Estimates, from a fitted model

ML-estimated polycrystalline Young's modulus [gigapascals]
CoV 187
C7S6 10.6
Sn2Zr3 157
Ti3ScCO 255
Mn3TmB18 444
TiTaNbZrVC5 463
NbMnTi 158
BaPd 40.3